Estimates for ideal, clean interfaces

According to estimated r2SCAN+rVV10, the fcc Cu(100)/hexagonal Sr(0001) interface has a separation work of 1.93 J m⁻².
At the estimated r2SCAN+rVV10 level, the tetragonal PbTiO3(100)/cubic Li2Se(110) interface shows a separation work of 1.01 J m⁻².
At the estimated r2SCAN+rVV10 level, the cubic NiMnSb(100)/cubic GaAs(110) interface (remark: this method failed a lab check: work of separation) shows a separation work of 1.82 J m⁻².
According to estimated r2SCAN+rVV10, the MAX-phase Zr2InN(10-10)/scheelite CaWO4(112) interface (remark: this method failed a lab check: work of separation) has a separation work of 1.01 J m⁻².
At the estimated r2SCAN+rVV10 level, the cubic GaAs(111)B/cubic CdF2(110) interface shows a separation work of 0.95 J m⁻².
According to estimated r2SCAN+rVV10, Fd-3m YIr2(110) on Cmc21 Gd3GaO6(110) (remark: this method failed a lab check: work of separation) has a separation work of 2.05 J m⁻².
According to estimated r2SCAN+rVV10, Fm-3m Pd(100) on I4/mmm HfH2(101) has a separation work of 4.03 J m⁻².
According to estimated r2SCAN+rVV10, the hexagonal C(0001)/rhombohedral Sr3P2O8(0001) interface (remark: this method failed a lab check: work of separation) has a separation work of 0.36 J m⁻².